A machine-learned model estimated all of the following values to approximate the stated functional; they are not calculations or measurements. Some random noise has been added.

ML-predicted HSE06 binding energy (positive if they attract) (between neutral defects) for Ag_Ge-Vac_O in α-quartz germania: about 3.83 eV.
ML-predicted HSE06 predicts the E_bind (energy cost of separating the pair) for neutral pair from neutral constituents for a platinum-on-boron substitution complexed with a bromine-on-arsenic substitution in cubic AsB (F-43m) to be 1.0 eV.
If you need the overall cluster binding energy (all species neutral, positive when more stable than the fully separated parts) for the dopant-decorated vacancy GaMg3V in silicon-I, ML-predicted HSE06 gives 6.1 eV.
The ML-predicted HSE06 data give the binding energy of the complex (neutral defects, positive means attraction) for a pair made of a Se-on-As substitution and a Te-on-As substitution in cubic gallium monoarsenide as about 0.3 eV.
The binding energy (positive if they attract) (between neutral defects) that ML-predicted HSE06 assigns to a W–O defect pair (W_i–O_Te) in CdTe (cadmium telluride) is 2.46 eV.
Based on ML-predicted HSE06, the binding energy of the complex (energy released on pairing) for neutral pair from neutral constituents for a P-on-Al substitution neighboring a B-on-Al substitution in θ-alumina is estimated at about 1.4 eV.
With the ML-predicted HSE06 functional, the E_bind (> 0 is attractive) for neutral defects for an iron dopant on a lanthanum site neighboring chromium at an interstitial site (Fe_La–Cr_i) in rhombohedral lanthanum aluminate (R-3c, #167) works out to 4.6 eV.
Result for a Sb–Si defect pair (Sb<sub>Ge</sub>–Si<sub>O</sub>) in rutile germanium(IV) oxide (P4<sub>2</sub>/mnm, No. 136), ML-predicted HSE06 level, pair binding energy for neutral pair from neutral constituents (energy cost of separating the pair): 0.9 eV.
If you need the work of separation (relaxed, with the impurity staying on whichever surface gives the lower energy) for a film of Os (0001) on Pd2Si (11-21) with Cl at a coverage of 0.12 ML at the interface (remark: not checked against measurements), ML-predicted r2SCAN gives about 1.86 J/m².
